# Estimates from a network trained on simulations for real and hypothetical materials (not simulated directly)

compound	symmetry	case	theory	remark	result
NbV2Te3 bilayer	-	-	ML-r2SCAN+rVV10	this method failed a lab check	W_sep 0.354 J/m2
Sr2BaTaO6	P21/c, no. 14	-	ML-r2SCAN+U	without LO-TO splitting	ω_max(Γ) 722 cm-1
Nd4CeN5	I4, no. 79	-	ML-r²SCAN	-	formation energy -1.63 eV/atom
ZnAl2Se2S2	Pm, no. 6	-	ML-r2SCAN+rVV10	-	mean linear CTE at room temperature 7.4 ×10⁻⁶ K⁻¹
VFeB3	Cmcm, no. 63	point defect Vac(Fe) (q = 0), Fe-rich growth conditions	ML-r²SCAN	-	ΔEf 1.70 eV
WSi2(101)/HgI2(001)	-	-	ML-r2SCAN+rVV10 with HSE06 band edges	this method failed a lab check	n-type SBH 0.26 eV
Be2ZnS3	Cmc21, no. 36	temperature: 300	ML-r²SCAN	-	directionally averaged lattice thermal conductivity κl at room temperature for a monoisotopic composition (Peierls–Boltzmann equation, r2SCAN) 25.6 W m-1 K-1
Cu2CdSnTeSe3	Cm, no. 8	point defect Eu(Sn)	ML-HSE06	further charges may be stable	(0/-) level relative to the valence band maximum 0.21 eV
Ca5Sb6Ru4S20	P212121, no. 19	-	ML-r²SCAN	-	ε∞ (r2SCAN) 9.9
Si-Hf-Na-O-N glass (cation ratio Si:Hf:Na = 39:33:28, N/(N+O) = 0.1)	-	-	ML-r2SCAN+rVV10	a learned potential made the glass	energy of formation ΔEf -2.92 eV/atom
Sc2NiZn3	R-3m	(10-10) surface	ML-r²SCAN	-	vacuum work function 3.56 eV
MgS0.125Se0.875/ZnS0.625Te0.375 heterojunction, coherently strained to (110)-oriented GaP0.375Sb0.625	-	-	ML-HSE06+SOC	this method failed a lab check	conduction-band edge of ZnS0.625Te0.375 above that of MgS0.125Se0.875 -0.54 eV